Machine-learning estimates for possibly hypothetical materials (not calculations).

Calculations on a (101̄0)-oriented hexagonal Sc₂O₂Se surface (P6₃/mmc, no. 194) (from the bulk band edges) with ML-DFT-HSE06 yield an ionization energy of 5.7 eV.
With ML-DFT-HSE06, we obtain for a (010)-oriented orthorhombic CaYGa₃O₇ surface (Cmm2, no. 35) (from the bulk band edges) an ionization energy of 8.1 eV.
With ML-r2SCAN+rVV10, we obtain for a (111)-oriented tetragonal HgPd₂ surface (I4/mmm, no. 139) a work function of 4.8 eV.
Calculations on La2Pd4ZnB3 (P-4m2) with ML-DFT-r2SCAN yield a shear modulus of 30 GPa.
Calculations on orthorhombic PbMg₂O₄ (Pbam, no. 55) with ML-DFT-r2SCAN yield a mean linear thermal expansion at 300 K of 12 ppm/K.
With ML-DFT-r2SCAN, we obtain for amorphous Ge₆Si₃₃As₃₄Te₂₇ (remark: a learned potential made the glass) a static dielectric constant of 15.
With ML-DFT-r2SCAN, we obtain for Hf6Mn4GaPb (Cm) a predicted band gap of 0.0 eV.
Calculations on TiN(001) on SrO(001) (rock salt structure) with ML-r2SCAN+rVV10 with HSE06 band edges yield an electron barrier of 1.4 eV.
With ML-DFT-r2SCAN, we obtain for the (011) surface of BeSnAs2 (Pna21) an ionization energy of 5.1 eV.
Calculations on Si at the Al position (Si_Al) in hexagonal AlN (aluminum nitride) (P6₃mc, no. 186) with an ML model of the study of a defect (r2SCAN, against HSE06's band edges) (remark: further charges may be stable) yield a defect's formation energy in mid-gap, under the growth that favours it of -0.5 eV.
With ML-DFT-HSE06, we obtain for Cs4LiCu3Te6Se2 (Immm) a predicted band gap of 0.7 eV.
Calculations on amorphous (Al₂O₃)₀.₄₄₆(SiO₂)₀.₄₆₂(La₂O₃)₀.₀₉₂ with an ML model of a learned potential yield a density of 3.2 g/cm³.
Calculations on amorphous Al39Sn35In26 oxide with ML-r2SCAN+rVV10 (remark: a learned potential made the glass) yield a Young's modulus of 132 GPa.
With ML-DFT-r2SCAN, we obtain for a (031)-oriented orthorhombic WIr₂Ge₃ surface (Pnma, no. 62) a surface energy of 1.6 J/m2.
With ML-RPBE, we obtain for a (411)-oriented cubic La₁₂Ir₆In surface (Im3̄, no. 204) an adsorption energy of OH by RPBE of -2.0 eV.
Calculations on orthorhombic Y₃Ge₄(001) grown on monoclinic LaTaO₄(100) with ML-r2SCAN+rVV10 (remark: this method failed a lab check) yield a work of separation of 1.3 J/m².
With ML-DFT-r2SCAN, we obtain for orthorhombic CsRbSeO₃ (Cmc2₁, no. 36) a bulk modulus of 24 GPa.
Calculations on orthorhombic Ca₂Cu₁₁Pd₃Au₅ (Fddd, no. 70) with ML-DFT-r2SCAN yield a predicted band gap of 0.0 eV.
Calculations on amorphous Si₀.₇B₀.₂₂Zr₀.₀₈O₀.₉₈₅N₀.₆₀₄ with ML-r2SCAN+rVV10 (remark: a learned potential made the glass) yield a density of 2.7 g/cm³.
With ML-DFT-r2SCAN, we obtain for orthorhombic Ti₂Zn₅Al (Pbam, no. 55) a shear modulus of 74 GPa.
Calculations on CaMnO2 (P-4n2) with ML-DFT-r2SCAN yield an energy of formation of -2.5 eV/atom.
With ML-DFT-r2SCAN, we obtain for BaLu/HfO₂ (remark: a learned potential made the glass) a unrelaxed work of separation of 2.7 J/m².
With ML-DFT-r2SCAN, we obtain for Pr3Pd2As3 (Cmcm) a shear modulus of 42 GPa.
With ML-r2SCAN with HSE06's shift, we obtain for amorphous C55Mg45 oxide (remark: a learned potential made the glass; this method failed a lab check) a predicted Tauc gap of 6.2 eV.
With ML-r2SCAN+rVV10, we obtain for a stack of two Sb₂MoS₆ monolayers (remark: this method failed a lab check) a work of separation of 0.30 J/m².
With ML-r2SCAN+rVV10 with HSE06 band edges, we obtain for monolayer GaTe on Sb(01-12) (remark: this method failed a lab check) an electron barrier of 0.6 eV.
With ML-r2SCAN with HSE06's shift, we obtain for amorphous Te4Se96 (remark: a learned potential made the glass; this method failed a lab check) a predicted Tauc gap of 1.4 eV.
Calculations on orthorhombic AuGeNbO₅ (Pca2₁, no. 29) with ML-DFT-HSE06 yield a predicted band gap of 2.2 eV.
With ML-DFT-HSE06, we obtain for amorphous Si63Al18Sc11Sr8 oxide (remark: a learned potential made the glass) a predicted gap with tail states of 5.7 eV.
Calculations on the ML WSe₂–Si₀.₈Sn₀.₂O₂ interface with ML-r2SCAN with hybrid band edges (remark: a learned potential made the glass; this method failed a lab check) yield an electron barrier of 0.6 eV.
With ML-r2SCAN+rVV10 with HSE06 band edges, we obtain for tetragonal Pb₂ZrTiO₆(100) [perovskite (110)] deposited on monoclinic BaBiO₃(101̄) a valence offset (film less substrate) of -1.1 eV.
With ML-r2SCAN+rVV10, we obtain for triclinic Na₆Np₃Sc₄Te₁₁Se₄ (P1, no. 1) (temperature: 300) a mean lattice thermal conductivity with one isotope of each element at 300 K by the Boltzmann equation in r2SCAN of 1.0 W/(m K).